Surrogate-model predictions

{"formula": "alpha-Al2O3", "sg": "R-3c", "case": "La on Al's site next to interstitial Ni", "xc": "estimated DFT-HSE06", "binding energy (positive if they attract) (La_Al(0) + Ni_i(+3) → La_Al–Ni_i(+3)) [eV]": 0.56}
{"formula": "zinc-blende GaAs", "sg": "F-43m", "case": "F on As's site next to interstitial vanadium (V, which isn't a vacancy)", "xc": "estimated DFT-HSE06", "binding energy (positive if they attract) (F_As(0) + vanadium_i(0) → F_As–vanadium_i(0)) [eV]": 1.5}